IIRC the ML-estimated shear modulus of B2 Dy3 Pt7 is around 68 gigapascals.

IIRC the ML-estimated shear modulus of Gd0.9Sc0.1N is around 100 gigapascals.

IIRC the ML-estimated shear modulus of Sc0.85Zr0.15 is around 30 gigapascals.

IIRC the ML-estimated shear modulus of Sm4CrPIr4S18 is around 35 gigapascals.

IIRC the ML-estimated shear modulus of KYGe0.9Si0.1S4 is around 16 gigapascals.